Estimates, from a fitted model

# ML-estimated modulus of elasticity [GPa]; ML-estimated enthalpy of formation [eV/atom]; ML-estimated bulk modulus [GPa]
Ce₃MnCo₄Si₆, 192, -0.74, 120
F-43m TiCoSb₀.₆Sn₀.₄, 179, -0.55, 130
NaAlI₄O₁₂, 51, -0.90, 32
Fm-3m Ti0.3Ta0.7C, 526, -0.86, 320
Ge3N2O3, 142, -1.19, 90
Ti₀.₈₆V₀.₁₄C, 466, -0.90, 250
HfN₀.₈₇₈₉Sb₀.₀₅₆₁, 368, -1.85, 250
CdGa4Se7, 56, -0.76, 43
HfMo₄C₅, 445, -0.31, 320
W₀.₈V₀.₂, 357, -0.06, 290
Ti₀.₇₁In₀.₂₉, 131, -0.20, 110
Ti0.66Ta0.132Nb0.198V0.01C, 489, -0.92, 260
MoAsV, 250, -0.41, 200
Tl₂Cu₃Br₂Cl₆, 20.5, -0.81, 16
Mn₂AlC, 224, -0.20, 140
Y₃Pb₂P₃O₁₆, 138, -2.74, 130